- NdO2Rb [R-3m], N at the O position: ML-r²SCAN with HSE06 band edges (remark: further charges may be stable; 4f levels left out) (0/-) level relative to the valence band maximum 2.4 eV